These calculated values have been blurred a little, so none is exact

Compound; Symmetry; Case; Functional; Result
wurtzite GaN; #186; Be-Ge pair (Be_Ga–Ge_Ga); approximate HSE06 hybrid DFT; binding energy Eb (positive = bound) for Be_Ga′ + Ge_Ga• → (Be_Ga-Ge_Ga)× 0.67 eV
monoclinic HfO₂; #14; Si-N pair (Si_Hf–Nᵢ); approximate HSE06 hybrid DFT; (2+/+) charge transition level above the VBM 2.14 eV